{"formula": "IrAl–ZrO₂ interface", "xc": "ML-r2SCAN", "remark": "a learned potential made the glass; this method failed a lab check", "effective work function [eV]": 4.09}
{"formula": "YMg2ZrAu4", "sg": "P4/mmm", "xc": "ML-r2SCAN", "modulus of rigidity (G) [GPa]": 30.1}
{"formula": "Sb", "sg": "R-3m", "case": "Co in dilute solid solution", "xc": "ML-r2SCAN+rVV10", "E_sol relative to the pure solute element [eV]": 1.56}
{"formula": "Ca-Ru-Al compound Ca₂RuAl₂", "sg": "Immm", "xc": "ML-r2SCAN", "plasma energy ħω_p [eV]": 4.13}